1. WO(PO4) (C2/c), at 300 K: ML-r²SCAN heat capacity weighted anharmonic linewidth percent of frequency 1.84
2. ordered Mg0.5Zn0.5Te (Pnma): ML-r2SCAN+rVV10 hydrostatic bulk modulus 30 GPa